Estimates, from a fitted model

For each compound: ML-estimated enthalpy of formation ΔH_f [eV/atom]; ML-estimated Debye temperature [K]
Na2Te2O7, -1.44 401
GdO2, -3.28 402
SbH4Sb3, 0.17 174
SbS0.46Se0.54I, -0.30 141
CaPt3, -0.68 257
Tl2Ni, 0.07 157
Cs11S3, -0.70 66.6
In2CoSe4, -0.56 194
Eu2Tl4HgI6Br6, -1.13 102
Ti4Pr2S11, -1.73 331
GaSnI7, -0.51 105
Na6Si2S7, -1.27 296
NaH2F3, -2.17 323
Fe5Pb3, 0.17 216
EuFe3, 0.02 264
SiC9O11, -0.88 244
ScC, -0.71 726
Cs3PO4, -2.45 189
LaMn4Ga10Co2, -0.34 359
BiS0.5Se0.5I, -0.38 131
InCl3, -1.40 166
CaFe4O7, -1.99 522
CaIr, -0.29 231
LuO, -3.09 349
NbBa5, 0.12 103
Ag3Co, 0.20 244
Mn4Se6H2S2O23, -1.38 318
Rb2Si4O9 (#2), -3.00 415
Sm3MnAlS7, -1.93 295
Sc2Ni (I4/mcm), -0.38 296
Ni3N2O6, -0.74 440
Ge0.77Sn0.23, 0.02 305